Surrogate-model predictions

We ran ML-estimated HSE06 on Nb_Si with a neighbouring V_Si in charge state 0 in SiC (3C) and found that its rate-limiting migration barrier is 5.45 eV. When substitutional C on the As sublattice diffusing with a As vacancy with charge +2 in AlAs in F-43m (zinc-blende) is calculated with surrogate r2SCAN, the long-range migration barrier is 2.36 eV.